* MgAg$_2$Cd(110) slab in Fm$\bar{3}$m: ML-r2SCAN meta-GGA meta-GGA (r2SCAN) adsorption energy for *Cl -1.5 eV
* C$_{10}$H$_6$O$_2$N$_2$Cl$_6$ in P$\bar{1}$: ML-r2SCAN+rVV10 predicted E$_{gap}$ 2.5 eV
* Sc$_9$Te$_3$As$_2$P$_8$ in P$\bar{4}$2$_1$m: ML-r2SCAN+rVV10 plasma energy 3.7 eV
* TiAl3Ga3 in R-3m: ML-r2SCAN, quasi-harmonic to first order r2SCAN-calculated average linear thermal expansivity at room temperature 15 10⁻⁶/K
* GaAs$_{0.875}$P$_{0.125}$/In$_{0.1875}$Al$_{0.0625}$Ga$_{0.75}$As interface, strained to GaAs (001): ML-HSE06 + SOC (remark: this method failed a lab check) conduction band offset (second layer relative to the first layer) -0.2 eV
* GaAlAs2 in R3m, interstitial As: ML-r2SCAN with HSE06 band edges (remark: further charges may be stable) (-1/0) thermodynamic transition level above the valence band edge 1.0 eV
* amorphous Si69Co18Zr13 oxide: ML-r2SCAN+rVV10 (remark: a learned potential made the glass) Young's modulus 67 GPa
* tetragonal SrLaMgRuO6 in I-4, No. 82: ML-r2SCAN meta-GGA valence-band hole effective mass 4 m_e
* Hf$_3$Sn electrode on ZrO$_2$: ML-r2SCAN meta-GGA (remark: a learned potential made the glass) rigid work of separation 3.2 J/m^2
* IrInSn in F-43m, (111) surface: an ML model of the study of adsorption in HSE06+D4 (starting from r2SCAN's structures) E$_{ads}$ of H$_2$O (HSE06+D4) -0.6 eV
* amorphous (SiO$_2$)$_{0.93}$(Y$_2$O$_3$)$_{0.07}$: an ML model of a learned potential volumetric mass density 2.5 g/cm^3
* TiHf$_3$O$_8$(001) slab in Immm: ML-r2SCAN meta-GGA E$_{vac}$ − E$_{VBM}$ 7.5 eV
* tetragonal BAsO$_4$(100) with a face-centered cubic Ag(110) overlayer: ML-r2SCAN+rVV10 with HSE06 band edges (remark: this method failed a lab check) φ$_{Bn}$ 0.6 eV
* monoclinic RbLi2Be2F7 (rubidium lithium beryllium fluoride) in P21/c, no. 14: ML-G0W0 with spin-orbit coupling predicted E$_{gap}$ 11.3 eV
* MnUI6 in P-31m: ML-r2SCAN+U+rVV10 formation energy -1.0 eV atom⁻¹
* Ag$_3$Sn/Si(110) interface, with interfacial S: ML-r2SCAN with HSE06 band edges (remark: this method failed a lab check) φ$_{Bn}$ 0.5 eV
* TaMo3B2As2 in Amm2: ML-r2SCAN meta-GGA plasma energy 3.7 eV
* amorphous Sb45As7Se48: ML-r2SCAN+rVV10 (remark: a learned potential made the glass) ΔE$_{form}$ -0.1 eV atom⁻¹
* Ag(111) bonded to calcite-type MgCO$_3$(10$\bar{1}$4): ML-r2SCAN+rVV10 (remark: this method failed a lab check) ideal work of separation (W$_{sep}$) 0.4 J/m^2
* BaSi2Se5 in I-42d: ML-r2SCAN meta-GGA bulk modulus K 27 GPa
* CuPd(110) on TaN(001) (rock salt structure): ML-r2SCAN+rVV10 (remark: this method failed a lab check) ideal work of separation (W$_{sep}$) 3.1 J/m^2
* CsK$_2$RbO$_2$ in I4/mmm: ML-r2SCAN meta-GGA valence-band hole effective mass 2.9 m_e
* Pt$_2$NiAl$_4$ in C2/m: ML-r2SCAN meta-GGA formation energy -0.8 eV atom⁻¹
* Sc4CuP in P4/mcc, (110) surface: ML-r2SCAN meta-GGA vacuum work function 3.1 eV